Estimates, from a fitted model

# ML-estimated dielectric constant; ML-estimated room-temperature thermal conductivity [W/m·K]; ML-estimated band-gap energy [eV]; ML-estimated mean atomic volume [Å³]
SrHg2SeO6 (P-1) = 11 1.25 3.04 15.76
TbZrTaO6 (Pnma) = 29 2.39 4.27 12.57
Rb9Fe5IrO13 = 10 1.82 1.49 18.60
KSiBrO5 = 6.4 1.71 5.11 15.03
SrZr(GeO3)3 = 10 2.20 5.16 14.39
Ca4PrB3S10 = 11 1.18 3.12 21.5
Pr2Er2AlSbO9 = 17 1.25 3.78 14.15
Rb2S6Te9Ti4Y4 = 31 0.71 0.33 28.1
Cs2Se4O13 = 7.2 1.41 4.22 18.03
TeBr4 = 9 0.54 2.41 35.4
Ti0.19Sn0.81PbO3 = 120 1.81 3.46 13.75
Ba8Al6O19 = 13 1.98 5.03 15.81
Ba2Cu(ClO)2 = 9 2.55 2.08 20.1
Dy2AlS2F5 = 12 2.31 3.97 15.06
Ga4Si3O12 = 7.3 6.8 6.31 11.48
Sr4GdAl3Se10 = 12 0.66 2.82 27.1
Fe2MnCoO6 = 18 5.3 1.23 9.99
Li0.05K0.95F (Fm-3m) = 5.6 3.94 10.43 18.69
Ca3CdO4 = 13 7.1 4.29 13.59
TbRhSe3 = 20 1.79 0.70 20.6
Ca5Nb4O15 = 40 1.93 4.06 12.42
Ca0.93Fe0.07O (Fm-3m) = 13 6.9 4.21 13.87
GdFe2O4 = 21 3.65 0.58 12.54
Hg6Mo2H7NO9 (P21/c) = 11 0.92 2.60 14.00